Surrogate-model predictions

4H-SiC (P63mc), F on C's site next to Sn on C's site / estimated HSE06 / binding energy (positive if they attract) (between neutral defects): 1.68 eV
α-quartz SiO2 (P3221), interstitial Cu next to interstitial Li / surrogate HSE06 / binding energy (positive if they attract) (Cu_i(+2) + Li_i(+1) → Cu_i–Li_i(+3)): -1.48 eV
diamond-cubic Si (Fd$\bar{3}$m), V$_{Si}$-mediated As$_{Si}$ diffusion, -2 charge state / ML-estimated r²SCAN / migration barrier: 1.04 eV
monoclinic O$_2$Zr (P2$_1$/c), Sr–Na complex (Sr$_{Zr}$–Na$_{i}$) / ML-HSE06 / binding energy (positive if they attract) (Fermi level at mid-gap): 0.6 eV
In2O3 (Ia-3), As migration by the vacancy mechanism, bixbyite, on O's site, paired with a vacancy of O, charge -1 / estimated r²SCAN / migration barrier: 2.9 eV
beta-Ga2O3 (C2/m), Y on Ga's site next to Zr on Ga's site / ML-HSE06 / binding energy (positive if they attract) (Y_Ga(0) + Zr_Ga(+1) → Y_Ga–Zr_Ga(+1)): 0.07 eV
wurtzite GaN (P6$_3$mc), P–Na complex (P$_{Ga}$–Na$_{i}$) / estimated HSE06 (remark: shallow levels aren't counted) / transition level above valence band (+3/+1): 2.28 eV
zinc-blende GaSb (F-43m), Ag on Ga's site next to a vacancy of Ga / ML-predicted HSE06 / binding energy (positive if they attract) (Ag_Ga(0) + v_Ga(-1) → Ag_Ga–v_Ga(-1)): 0.63 eV
rutile SnO2 (P42/mnm), Se on O's site next to interstitial Na / ML-HSE06 / binding energy (positive if they attract) (Se_O(+4) + Na_i(+1) → Se_O–Na_i(+5)): -0.91 eV
bromellite (BeO), Cl–F complex (Cl$_{O}$–F$_{i}$) / ML-HSE06 / binding energy (positive if they attract) (Cl_O(+1) + F_i(-1) → Cl_O–F_i(0)): 1.7 eV
cubic diamond (C), Si–Ni complex (Si$_{C}$–Ni$_{i}$) / surrogate HSE06 / binding energy (positive if they attract) (Fermi level at the valence band's top): 0.16 eV
hexagonal La$_2$O$_3$, Zn–O complex (Zn$_{La}$–O$_{i}$) / ML-predicted HSE06 / binding energy (positive if they attract) (Fermi level at mid-gap): 0.31 eV
monoclinic HfO$_2$, Mo–Sr complex (Mo$_{Hf}$–Sr$_{Hf}$) / ML-predicted HSE06 / binding energy (positive if they attract) (Fermi level at mid-gap): 0.94 eV
2H-MoS$_2$, F–Nb complex (F$_{S}$–Nb$_{Mo}$) / ML-estimated HSE06 / binding energy (positive if they attract) (F_S(0) + Nb_Mo(-1) → F_S–Nb_Mo(-1)): 0.27 eV
wurtzite AlN, Mn–O complex (Mn$_{Al}$–O$_{N}$) / estimated HSE06 (remark: shallow levels aren't counted) / transition level above valence band (+1/0): 1.54 eV
rutile GeO$_2$ (P4$_2$/mnm), Li–F complex (Li$_{Ge}$–F$_{i}$) / ML-HSE06 / binding energy (positive if they attract) (Li_Ge(-3) + F_i(-1) → Li_Ge–F_i(-4)): -0.63 eV
zinc-blende SZn (F$\bar{4}$3m), Pd$_{i}$ diffusion, neutral / surrogate r²SCAN / migration barrier: 0.54 eV
ZB AsGa, Lu–O complex (Lu$_{Ga}$–O$_{As}$) / ML-HSE06 / binding energy (positive if they attract) (between neutral defects): 0.98 eV
ZrSiO4 (I41/amd), Ti on Zr's site next to a vacancy of Si / ML-estimated HSE06 / binding energy (positive if they attract) (between neutral defects): 0.47 eV
zinc-blende AlAs (F-43m), O on As's site next to Se on As's site / ML-predicted HSE06 / binding energy (positive if they attract) (Fermi level at the conduction band's bottom): 0.84 eV
θ-Al$_2$O$_3$ (C2/m), As$_{i}$ diffusion, neutral / estimated r²SCAN / migration barrier: 0.21 eV
ordered crystalline GaInO$_4$Zn (P2/m), Sc$_{i}$ diffusion, +3 charge state / ML-predicted r²SCAN / migration barrier: 1.4 eV
tetragonal OSn (P4/nmm), Ti$_{i}$ diffusion, +4 charge state / ML-estimated HSE06 / migration barrier: 1.09 eV
rutile O$_2$Ti, As–K complex (As$_{O}$–K$_{i}$) / estimated HSE06 (remark: shallow levels aren't counted) / transition level above valence band (+6/+2): 1.76 eV
rhombohedral FOY (R$\bar{3}$m), Hf$_{i}$ diffusion, +2 charge state / surrogate r²SCAN / migration barrier: 1.94 eV
zinc-blende GaP (F-43m), vacancy of Ga next to interstitial Be / ML-estimated HSE06 / binding energy (positive if they attract) (v_Ga(-3) + Be_i(+2) → v_Ga–Be_i(-1)): 4.04 eV
α-Ge, Au–Si complex (Au$_{Ge}$–Si$_{Ge}$) / ML-estimated HSE06 / binding energy (positive if they attract) (Au_Ge(-2) + Si_Ge(0) → Au_Ge–Si_Ge(-2)): -0.06 eV
zinc-blende CdTe (F$\bar{4}$3m), He$_{i}$ diffusion, neutral / estimated HSE06 / migration barrier: 0.54 eV
hexagonal BN, C–Sb complex (C$_{N}$–Sb$_{B}$) / ML-predicted HSE06 / binding energy (positive if they attract) (Fermi level at the conduction band's bottom): 0.18 eV
beta-N$_4$Si$_3$, Br–vacancy complex (Br$_{N}$–V$_{Si}$) / ML-HSE06 / binding energy (positive if they attract) (Br_N(+2) + v_Si(-2) → Br_N–v_Si(0)): 5.53 eV
zinc-blende ZnSe (F-43m), vacancy of Zn next to interstitial Cu / ML-predicted HSE06 / binding energy (positive if they attract) (between neutral defects): 2.94 eV
fluorite-type NiSi$_2$ (Fm$\bar{3}$m), V$_{Ni}$-mediated Ga$_{Ni}$ diffusion / ML-r²SCAN / migration barrier: 3.41 eV